Estimated by a model fitted to DFT

Compound & Space group & Case & Method & Result \\
\hline
4H-carborundum & - & defect pair of a missing Si atom and a substitutional F impurity at the Si site (V(Si)–F(Si)) & surrogate hybrid DFT (HSE06) & binding energy (positive if they attract) (Fermi level at the valence band's top) 1.5 eV \\
baddeleyite-type hafnium dioxide & - & defect pair of a substitutional W impurity at the Hf site and a substitutional I impurity at the O site (W(Hf)–I(O)) & surrogate hybrid DFT (HSE06) & binding energy (positive if they attract) (I_O(+5) + W_Hf(+2) → I_O–W_Hf(+7)) -1.65 eV \\
HfZrO4 (hafnium zirconate) & Pc & defect pair of a substitutional Mg impurity at the Zr site and a substitutional Ag impurity at the Hf site (Mg(Zr)–Ag(Hf)), chemically ordered alloy & surrogate hybrid DFT (HSE06) & binding energy (positive if they attract) (Ag_Hf(0) + Mg_Zr(+1) → Ag_Hf–Mg_Zr(+1)) 1.1 eV \\